Formula & Theory & Remark & Predicted Tauc optical gap [eV] \\
\hline
non-crystalline silicon-tellurium-selenium (16 at.% Si, 43 at.% Te and 41 at.% Se) & ML-r²SCAN with HSE06's shift & a learned potential made the glass; this method failed a lab check & 0.93 \\
non-crystalline silicon-arsenic-phosphorus (17 at.% Si, 38 at.% As and 45 at.% P) & ML-r²SCAN with HSE06's shift & a learned potential made the glass; this method failed a lab check & 1.43 \\
non-crystalline Ta18.6Y14O67.4 & ML-r²SCAN with HSE06's shift & a learned potential made the glass; this method failed a lab check & 4.92 \\
amorphous Y95B5 oxide & ML-r²SCAN with HSE06's shift & a learned potential made the glass; this method failed a lab check & 5.21 \\
non-crystalline Zr24.8W4.7Ta1.9O68.6 & ML-r²SCAN with HSE06's shift & a learned potential made the glass; this method failed a lab check & 4.30 \\
non-crystalline Hf17.1Si12La5.1O65.8 & ML-r²SCAN with HSE06's shift & a learned potential made the glass; this method failed a lab check & 5.90 \\
non-crystalline Te20.1B10.9W3.1O65.9 & ML-r²SCAN with HSE06's shift & a learned potential made the glass; this method failed a lab check & 3.67 \\
non-crystalline B18.5Si14.2Ti5.8O49.2N12.3 & ML-r²SCAN with HSE06's shift & a learned potential made the glass; this method failed a lab check & 4.01 \\
non-crystalline Sn17.3Ge7.4W5.1Al2.2O68 & ML-r²SCAN with HSE06's shift & a learned potential made the glass; this method failed a lab check & 3.48 \\
amorphous Al81Zr19 oxynitride with 16% N & ML-r²SCAN with HSE06's shift & a learned potential made the glass; this method failed a lab check & 4.51 \\
amorphous Al35Sb26Se39 & ML-r²SCAN with HSE06's shift & a learned potential made the glass; this method failed a lab check & 1.31 \\
amorphous Si23Ga16As10La51 & ML-r²SCAN with HSE06's shift & a learned potential made the glass; this method failed a lab check & 2.12 \\
non-crystalline Ta24.8Ba6.6O68.6 & ML-r²SCAN with HSE06's shift & a learned potential made the glass; this method failed a lab check & 4.78 \\
non-crystalline arsenic-antimony-selenium-sulfur (28 at.% As, 10 at.% Sb, 11 at.% Se and 51 at.% S) & ML-r²SCAN with HSE06's shift & a learned potential made the glass; this method failed a lab check & 1.85 \\
amorphous Ta49Ti29Si11Y11 oxide & ML-r²SCAN with HSE06's shift & a learned potential made the glass; this method failed a lab check & 4.41 \\
non-crystalline Si20.1Al7.1B6.3P1.8O64.7 & ML-r²SCAN with HSE06's shift & a learned potential made the glass; this method failed a lab check & 7.29 \\